Estimates for ideal, clean interfaces

At the surrogate r2SCAN+rVV10 level, Ru (0001) [P6_3/mmc] on top of Li3Sb (100) [Fm-3m] (remark: this method failed a lab check: work of separation) shows a work of separation of 2.15 J/m².